# ML estimates (not simulated directly)

We ran ML-r²SCAN on KInF₄ (potassium tetrafluoroindate) [P2₁/m] and found that its hole Frohlich coupling is 17.0. We ran ML-r2SCAN+rVV10 and r2SCAN on SrMgZnSb2 [Cmc21] and found that its hole Frohlich coupling is 0.57. We ran ML-r²SCAN on Rb₃Ag₃P₂ [R-3m] and found that its hole Frohlich coupling is 1.96. We ran ML-r²SCAN on BaSrCa₂As₂O [P6₃/mmc] and found that its hole Frohlich coupling is 1.41.